The following values are all machine-learning estimates of the named functional's results, rather than calculations or measurements. Some random noise has been added.

The ML-HSE06 prediction for the trap binding energy (last interstitial only, all species neutral, positive if trapped) of vanadium at an interstitial site trapped by a vacancy decorated with four Sb on adjacent substitutional sites in Si is 1.59 eV.
For the Co_i defect trapped by a dopant-vacancy complex of composition Bi4V in Si-I, we find the ML-HSE06 capture energy (drop in energy on adding one neutral interstitial to the neutral cluster) to be about 0.9 eV.
Modelling a vacant site bordered by two Bi and two S in substitutional positions in diamond-cubic Ge (Fd-3m) with ML-HSE06, one finds that the overall cluster binding energy (all species neutral, positive when more stable than the fully separated parts) is 7.71 eV.
With ML-HSE06, the E_bind (energy cost of separating the pair) for neutral pair from neutral constituents for an interstitial nitrogen atom complexed with an interstitial platinum atom in zinc-blende SiGe (an ordered alloy) is about 1.92 eV.
Density functional theory with ML-HSE06 puts the association energy (isolated defects minus complex) for neutral pair from neutral constituents for a defect pair of Cl at an interstitial site and substitutional Bi in diamond-cubic germanium (Fd-3m) at 0.3 eV.
Turning to Au on Si's site next to Sn on Ge's site in zinc-blende SiGe (F-43m, an ordered alloy), the ML-HSE06 binding energy (positive if they attract) (between neutral defects) amounts to 0.38 eV.
For an interstitial Cl atom bound to the Al4V complex in germanium (Ge), the trapping energy (energy released when the neutral cluster binds one more neutral interstitial) at the ML-HSE06 level of theory is 5.1 eV.
As for the Na–Zr complex (Na(i)–Zr(i)) in diamond cubic silicon (Fd-3m), the association energy (neutral pair from neutral constituents, positive = bound) with ML-HSE06 comes out at 0.64 eV.
Question: For a monovacancy with one Se and one Sb substituted in its first shell in diamond cubic Si (Fd-3m), what is the total neutral-cluster binding energy in ML-HSE06? Answer: about 4.6 eV.
Within the ML-HSE06 approximation, the binding energy (positive if they attract) (between neutral defects) for the ruthenium-silver pair (Ru_i–Ag_i) in zincblende SiGe (ordered alloy) takes the value 0.95 eV.
For O at an interstitial site added to a vacant site bordered by three Mg in substitutional positions in diamond-cubic germanium, the ML-HSE06 trapping energy (energy released when the neutral cluster binds one more neutral interstitial) is 4.1 eV.
Result for beryllium at the germanium position next to barium at the germanium position in zinc-blende SiGe (No. 216, ordered alloy), ML-HSE06 level, pair binding energy (> 0 is attractive) for neutral defects: 1.2 eV.
Question: For Pd on Ge's site next to interstitial Hf in diamond-cubic Ge (Fd-3m), what is the binding energy (positive if they attract) (between neutral defects) in ML-HSE06? Answer: 2.4 eV.
The stepwise interstitial binding energy for a monovacancy with two S substituted in its first shell in diamond-cubic Ge (Fd-3m) with the Cr interstitial attached (remark: all defects neutral), according to ML-HSE06, is 2.9 eV.
The ML-HSE06 interstitial binding energy (relative to the existing neutral cluster and a distant neutral interstitial, positive if bound) for an extra Zr atom between lattice sites bound to a single In4V defect in Si-I is 0.8 eV.
The table lists the ML-HSE06 complex binding energy (> 0 is attractive) for neutral defects for an interstitial iron atom neighboring an interstitial platinum atom in zinc-blende Si₀.₅Ge₀.₅ (chemically ordered alloy) as 1.0 eV.
In this work, the neutral-interstitial binding energy for the Li_i defect added to a vacancy whose nearest neighbours include two Sn in diamond-cubic Ge (Fd-3m) at the ML-HSE06 level is 1.1 eV.
The binding energy of the added interstitial obtained with ML-HSE06 for α-germanium containing one Ta atom in an interstitial position attached to the vacancy-dopant cluster TeV (remark: all defects neutral) is 3.1 eV.
